A fitted model's guesses for known or invented materials (not simulated directly).

tetragonal BaGa2GeN4 [I-42m], missing N atom | ML-DD-RSH-CAM (remark: further charges may be stable) | transition level above valence band (0/-1) 2.84 eV